1. BeHg3S4 (P-43m), neutral Be vacancy, Be-rich: ML-r2SCAN+rVV10 formation energy 4.01 eV
2. W host with Pd solute at T = 900 K: ML-r2SCAN free energy of segregation to grain boundaries -1.46 eV
3. Fm-3m BaO(100) on R-3m Sb2Te3(0001): ML-r2SCAN+rVV10 with HSE06 band edges valence offset (film less substrate) -0.32 eV
4. triclinic Mo₂Ba₅N₇ (P1̄, No. 2), neutral missing nitrogen atom (VN), nitrogen chemical potential at its upper limit: ML-r2SCAN formation energy 3.00 eV
5. yttrium dodecaboride contact to AlGaN₂(0001): ML-r2SCAN interface energy 0.47 J/m²
6. tetragonal Pd₂Eu (I4/mmm, No. 139): ML-r2SCAN bulk modulus 87 GPa
7. tetragonal MnAgSrF₆ (P4₂nm, No. 102): ML-r2SCAN predicted band gap 0.94 eV
8. tetragonal OsCoV₂ (P4/mmm, No. 123): ML-r2SCAN bulk modulus 253 GPa
9. tetragonal Mo₂BiAgO₈ (I4̄, No. 82), T/K = 300: ML-r2SCAN isotopically pure lattice thermal conductivity 1.11 W/(m K)
10. hexagonal Al₃CrBa₂Li₃ (P6̄2m, No. 189): ML-r2SCAN plasma frequency 2.44 eV
11. (SnO₂)₀.₆₂(ZnO)₀.₂₄(GeO₂)₀.₁₄ glass: ML-r2SCAN+rVV10 (remark: a learned potential made the glass) formation energy -1.71 eV/atom
12. tetragonal ordered Hf₀.₅Zr₁.₅Ni (P4mm, No. 99): ML-r2SCAN shear modulus 48.7 GPa
13. amorphous Al53Sb47 oxide: ML-HSE06 (remark: a learned potential made the glass) predicted gap with tail states 3.99 eV
14. monoclinic Sc₂O₃ (C2/m, No. 12), vanadium substitutional on scandium: ML-HSE06 (remark: further charges may be stable) transition level above valence band (+1/0) 2.33 eV
15. tetragonal InBe₂AgSe₄ (I4̄2m, No. 121), T/K = 300: ML-r2SCAN+rVV10 isotopically pure lattice thermal conductivity 4.3 W/(m K)
16. (102)-oriented tetragonal Pd₉TaMg₂ surface (P4/mmm, No. 123): ML-r2SCAN surface energy 1.73 J/m²
17. tin disulfide (0001)/copper aluminum disulfide (110) junction: ML-r2SCAN+rVV10 with HSE06 band edges valence offset (film less substrate) -1.09 eV
18. interface between crystalline Hf₃TaN₄ and a-HfO₂: ML-r2SCAN (remark: a learned potential made the glass) unrelaxed work of separation 1.41 J/m²
19. trigonal Mg₂Co₂Si (P3̄m1, No. 164): ML-r2SCAN phonon-limited resistivity at 300 K 16.8 μΩ cm
20. copper diselenide contact to silicon(100), with Sb segregated at the interface: ML-r2SCAN interface energy 0.11 J/m²
21. Se₈₂S₁₈ glass (at.%): ML-HSE06 (remark: a learned potential made the glass) predicted gap without tail states 2.36 eV
22. orthorhombic AlCu₄Ca (Cmcm, No. 63): ML-r2SCAN predicted band gap 0.00 eV
23. bilayer NiPS3: ML-r2SCAN+rVV10 (remark: this method failed a lab check) work of separation 0.276 J/m²
24. (101̄0)-oriented hexagonal AgCs₂Sb surface (P6₃/mmc, No. 194): ML-r2SCAN surface energy 0.20 J/m²
25. Ta₇₂Al₂₈ glass (at.%): ML-r2SCAN with HSE06's shift (remark: a learned potential made the glass; this method failed a lab check) predicted Tauc gap 2.87 eV
26. interface between InNb and a-Al₂O₃: ML-r2SCAN (remark: a learned potential made the glass; this method failed a lab check) effective work function 4.13 eV
27. MgAs2O6 (P63/mcm), (11-22) surface, from the bulk band edges: ML-HSE06 ionization energy 9.38 eV
28. Fm-3m KF(100) on F-43m InAs(100), fit 2: ML-r2SCAN+rVV10 with HSE06 band edges valence offset (film less substrate) -5.02 eV
29. Al₃Ga₂Lu₃O₁₂ garnet: ML-r2SCAN, quasi-harmonic to first order mean linear thermal expansion at 300 K by r2SCAN 6.9 10⁻⁶/K
30. a-SiO₂/a-HfO₂ interface with In–Gd oxide interlayer (cation ratio 75:25): ML-r2SCAN (remark: a learned potential made the glass; this method failed a lab check; the HfO2 is largely crystalline) threshold shift -0.222 V
31. amorphous As48Sb7Se23Te22: ML-HSE06 (remark: a learned potential made the glass) predicted gap without tail states 1.62 eV
32. monoclinic TiGaLaO₅ (C2/c, No. 15), migration of the lanthanum interstitial, ion charge: 2, path: the easiest: ML-r2SCAN on a learned potential's paths migration barrier 1.23 eV